ML estimates for materials that may not exist (not simulated directly):

| Crystal | Space group | Theory | Ferromagnetic stabilization energy relative to the lowest competing magnetic order [meV per magnetic atom] |
|---|---|---|---|
| Ti31CrAu8N24 | Pm-3m, cubic | ML-PBEsol | 0 |